Machine-learning estimates, not calculations

## BAs(100) [F-43m]/Ba3MgNb2O9(11-20) [P-3m1] junction
estimated r²SCAN+rVV10 results
ideal work of separation: 1.71 J/m^2

## Nb3Si(110) [P4_2/n]/W2C(010) [Pbcn] junction
estimated r²SCAN+rVV10 results
ideal work of separation: 5.78 J/m^2